Estimated by a model fitted to DFT

InSb(110) with a NdTe(100) overlayer by ML-estimated r2SCAN+rVV10 (remark: this method failed a lab check: work of separation) -> ideal work of separation (W_sep) 0.85 J/m²